Crystal & Space group & Method & Shear modulus [GPa] \\
\hline
C3 Hf6 In1 & P6_3/mmc & ML-DFT (r2SCAN) & 91 \\
Ga2N & R-3m & ML-DFT (r2SCAN) & 53 \\
Cl2 Cs2 F8 Rb1 Te1 & C2/c & ML-DFT (r2SCAN) & 6 \\
CaAsO2Br & P21/m & ML-r²SCAN+U & 21 \\
Mg2Be11Zn11Hg2Se24 & C2 & ML-DFT (r2SCAN) & 34 \\
As2 In4 Se3 & P-3m1 & ML-r²SCAN+rVV10 & 18 \\
LiGaPd2O6 & P4bm & ML-r²SCAN+U & 68 \\
O47 Sb32 Te1 & P1 & ML-DFT (r2SCAN) & 17 \\